# A fitted model's guesses for materials that may not exist (not first-principles results)

* RuAl(110) bonded to GaPO<sub>4</sub>(01−12): ML-r2SCAN+rVV10 with HSE06 band edges electron barrier 2.45 eV
* Re(0001) bonded to Sr<sub>2</sub>TiO<sub>4</sub>(001): ML-r2SCAN+rVV10 with HSE06 band edges electron barrier 0.31 eV
* Ti(0001) bonded to CaTiO<sub>3</sub>(001): ML-r2SCAN+rVV10 with HSE06 band edges electron barrier -0.03 eV
* RuAl(110) on YPO4(100) (zircon structure): ML-r2SCAN+rVV10 with HSE06 band edges electron barrier 3.57 eV